Surrogate-model predictions

## zircon-type ZrSiO4 [I4_1/amd], Be_{i} diffusion, doubly positive
estimated HSE06 hybrid DFT results
migration barrier: 0.42 eV

## β-Si3N4 [P63/m], Mn on Si's site next to Ti on Si's site
ML-estimated HSE06 hybrid DFT results
complex binding energy for Mn_{Si}^- + Ti_{Si}^0 → (Mn_{Si}–Ti_{Si})^- (energy cost of separating the pair): 0.34 eV

## 4H-SiC [P6_3mc], F_{C}–B_{Si} complex
surrogate HSE06 hybrid DFT results
complex binding energy for neutral pair from neutral constituents (energy cost of separating the pair): 4.21 eV

## bixbyite Sc2O3 [Ia-3], migration of the Cl_{O}–Va_{O} pair, singly positive
estimated r2SCAN meta-GGA results
migration barrier: 3.02 eV

## monoclinic HfO2 [P2_1/c], Ta_{Hf}–Nb_{Hf} complex
ML-HSE06 hybrid DFT results
remark: shallow levels aren't counted
charge-state transition level (2+/+) referenced to the VBM: 3.55 eV

## CuAu-I ordered In0.5Ga0.5As [P-4m2], Na_{In}–Al_{Ga} complex, atomically ordered alloy
ML-estimated HSE06 hybrid DFT results
complex binding energy for Fermi level at the valence band maximum (energy cost of separating the pair): 0.03 eV

## ordered ferroelectric Hf0.5Zr0.5O2 [Pc], Fe_{i} diffusion, doubly positive
ML-estimated r2SCAN meta-GGA results
migration barrier: 2.27 eV

## bixbyite In2O3 [Ia-3], Mo_{i} diffusion, net charge +6
surrogate r2SCAN meta-GGA results
migration barrier: 1.72 eV